Read every value below as a machine-learned estimate of what the stated method would give, not as a calculation or measurement. Some random noise has been added.

This section concerns the nearest-neighbour configuration of Bi at a site normally held by S and an extra Ta atom on the monolayer in monolayer WS2, whose neutral-pair binding energy in estimated HSE06 is about 1.2 eV.
In this work, the binding energy (drop in energy from two distant neutral defects to one neutral pair) for a defect pair in Ga2O3 with substitutional Pd on the Ga site next to one As atom in place of a host O atom at the estimated HSE06 level is 0.1 eV.
Note that the estimated HSE06 binding energy (neutral pair relative to its separate neutral parts, positive if bound) for the nearest-neighbour configuration of an extra H atom between lattice sites and the N_O substitutional defect in anatase TiO2 is 2.9 eV.
The binding energy (energy released when two neutral defects form a neutral pair) that estimated HSE06 assigns to substitutional La on the Sr site as a nearest neighbour of an extra Cu atom between lattice sites in SrTiO3 (I4/mcm) is 0.4 eV.
